ML estimates for known or invented materials (not calculations).

Task: estimate the ML-PBEsol + SOC result for ThB₂C (Pmma).
Answer: resistivity ρ at 300 K 25.0 micro-ohm cm

Task: estimate the ML-r2SCAN meta-GGA result for SiB₂O₅ (Cmm2).
Answer: total (electronic + ionic) dielectric constant 5.22

Q: What does ML-r²SCAN+rVV10 with HSE06 band edges give for a MoP(101̄0) contact to Ag₂BaSnS₄(001) (remark: this method failed a lab check)?
A: The barrier height ΦBn is 0.87 eV.

Task: estimate the ML-r²SCAN+rVV10 result for Y3RhC4 (P3m1).
Answer: G-modulus 62 GPa